These notes report only estimates from a machine-learned model of what the named methods would give, not calculations or measurements. Some random noise has been added.

Entry for one S atom in an interstitial position bound to a complex of one vacancy and one N on adjoining lattice sites in silicon: estimated HSE06 interstitial trapping energy (energy before capture minus energy after, neutral charge states throughout) = 5.56 eV.
We consider a single N interstitial as a nearest neighbour of the S interstitial in In2O3, for which the estimated HSE06 pairing energy (isolated neutral defects minus neutral pair, positive if bound) is 3.8 eV.
For a system consisting of an interface between Os and Si(111) containing one N atom in place of a host Si atom (remark: an idealized interface), the estimated r2SCAN segregation energy (negative when the best interface site is more stable than a site inside the semiconductor) is about -1.98 eV.
The estimated HSE06 prediction for the pair binding energy (energy of the isolated neutral defects minus that of the neutral pair) of a single Y atom replacing Hf and substitutional Co on the Zr site on neighbouring sites in HfZrO4 is about 0.67 eV.
For a complex of the Be_Al substitutional defect and one N atom in place of a host O atom at nearest-neighbour separation in Al2O3 (C2/m) (remark: all defects neutral), the pairwise binding energy expected from estimated HSE06 is 0.9 eV.
Here the binding energy (cost of moving the two defects far apart, all species neutral) for Fe substituting for Si with Ga occupying one Ge site as its nearest neighbour in SiGe, ordered as zinc blende (the real alloy is random) is given by estimated HSE06 as about 0.3 eV.
The interstitial trapping energy (energy before capture minus energy after, neutral charge states throughout) obtained with estimated HSE06 for the Cl interstitial held at a cluster of two Ge substituted next to a vacancy in Si (Fd-3m) is 4.1 eV.
We report the estimated r2SCAN+rVV10 work of separation after relaxation for the interface between NiAl(110) and rock salt-type NbN(001) containing H at 8.6 atoms per nm² (remark: this method has passed no lab check, and failed one on pairs that react) as 1.2 J/m².
The entry for Ga at a site normally held by Ge paired with Zr at an interstitial site at nearest-neighbour distance in SiGe (remark: all defects neutral) records the estimated HSE06 pairwise binding energy as about 1.41 eV.
For a system consisting of the 1NN complex of Zn at a site normally held by Ge with the Sc interstitial in SiGe (F-43m), the estimated HSE06 pair stabilization energy (energy saved by combining two neutral defects into a neutral complex) is 1.98 eV.
The estimated HSE06 prediction for the association energy (energy released on pairing, with all species neutral) of a defect pair in SiGe, ordered as zinc blende (the real alloy is random) with a single vanadium atom replacing Si next to Ba at a site normally held by Ge is about 2.91 eV.
With exchange and correlation described by estimated r2SCAN, the best-site segregation energy for the Li_i defect where YSb meets Si(001) (remark: an idealized interface) is about -0.77 eV.
For a system consisting of S substituting for O and the Mo interstitial side by side in ZrSiO4 (remark: all defects neutral), the estimated HSE06 defect-pair binding energy is 0.7 eV.
Density functional theory with estimated HSE06 puts the binding energy (drop in energy from two distant neutral defects to one neutral pair) for a defect pair in BN (P63/mmc) with a vacancy on the N sublattice next to the Mg-on-B substitution at 5.3 eV.
The estimated HSE06 pair binding energy (neutral charge states, negative if unbound) for substitutional Sr on the Ca site and one Ta atom in an interstitial position side by side in fluorite CaF2 is about 1.0 eV.
At the estimated HSE06 level, the association energy (energy released on pairing, with all species neutral) for one Mn atom in place of a host Ge atom immediately neighbouring the Mn interstitial in Ge is 2.2 eV.
Evaluating the pair binding energy for one F atom in place of a host N atom in the first coordination shell of Ag at an interstitial site in wurtzite GaN (remark: all defects neutral) with estimated HSE06 gives about 1.81 eV.
For the nearest-neighbour configuration of H at a site normally held by O and the Na_i defect in crystalline InGaZnO4, with Ga and Zn ordered in rows, the defect-pair binding energy (all species neutral, positive for attraction) at the estimated HSE06 level of theory is 1.11 eV.
